Ca3 La10 Zn3 (P-62m); ML-r2SCAN; reflectance (650 nm): 67.6 %
Er1 Ni2 Sb2 (C2/m); ML-r2SCAN; reflectance (650 nm): 49.9 %
Ba1 Rh1 Si1 (Cmce); ML-r2SCAN; reflectance (650 nm): 44.5 %
Ti8Sb3C3N (Pbam); ML-r2SCAN; reflectance (650 nm): 51.4 %
Al1 Ga1 Hf1 In1 (C2221); ML-r2SCAN; reflectance (650 nm): 53.1 %
Au8 Ga4 Sn4 Sr1 Y3 (P3m1); ML-r2SCAN; reflectance (650 nm): 60.7 %
Co5 Mn1 Ti4 (P4/mmm); ML-r2SCAN; reflectance (650 nm): 48.7 %
Hf1 P1 Se4 (P2/m); ML-r2SCAN+rVV10; reflectance (650 nm): 32.6 %
Ag5 Sr5 Zn2 (C2/m); ML-r2SCAN; reflectance (650 nm): 67.1 %
VIrPt5Rh2 (Ibam); ML-r2SCAN; reflectance (650 nm): 76.2 %
AuCd (P4/mmm); ML-r2SCAN; reflectance (650 nm): 77.0 %
Ag1 Pt1 Sc4 Zn2 (R-3m); ML-r2SCAN; reflectance (650 nm): 47.3 %
Ca1 Mo2 Si6 (P-421m); ML-r2SCAN; reflectance (650 nm): 47.3 %
Ag2 Ni4 Pt7 (C2/m); ML-r2SCAN; reflectance (650 nm): 70.5 %
Cr1 Ni2 Pd1 (P4/mmm); ML-r2SCAN; reflectance (650 nm): 65.0 %
Ga7 Na3 Pt4 (Immm); ML-r2SCAN; reflectance (650 nm): 65.9 %
Ga1 Mg1 Ni1 Y1 (F-43m); ML-r2SCAN; reflectance (650 nm): 47.5 %
Ag1 Pt6 Rh1 (P4/mmm); ML-r2SCAN; reflectance (650 nm): 75.8 %
Ca1 Mn4 Sn15 (R3c); ML-r2SCAN; reflectance (650 nm): 67.7 %
Ge1 Te1 Ti3 (P21/m); ML-r2SCAN; reflectance (650 nm): 50.3 %
Ag1 Sb1 Se4 Sn2 (P2/m); ML-r2SCAN+rVV10; reflectance (650 nm): 59.9 %
Fe2 Lu2 Si3 (Cmcm); ML-r2SCAN; reflectance (650 nm): 48.8 %
Al2 Ga1 Ge1 Rh4 (R-3m); ML-r2SCAN; reflectance (650 nm): 45.2 %
BaRh2Sb2 (I4/mmm); ML-r2SCAN; reflectance (650 nm): 46.1 %
NaRh5In4 (C2/m); ML-r2SCAN; reflectance (650 nm): 56.5 %
Ag1 As1 Ca1 (P63/mmc); ML-r2SCAN; reflectance (650 nm): 43.8 %
Ni1 Po1 Se1 Si1 Yb1 (C2/m); ML-r2SCAN+rVV10; reflectance (650 nm): 38.9 %
Nb1 O3 Sr1 (Pm-3m); ML-r2SCAN; reflectance (650 nm): 63.6 %
Cu5 Rh12 Si7 Sr4 Zn4 (Cm); ML-r2SCAN; reflectance (650 nm): 55.9 %
Pr1 Pt2 Sb2 (P4/nmm); ML-r2SCAN; reflectance (650 nm): 51.4 %
B3 Ca1 Dy2 Pt4 (P-4m2); ML-r2SCAN; reflectance (650 nm): 52.2 %
Mn6RhPd (Cmmm); ML-r2SCAN; reflectance (650 nm): 56.0 %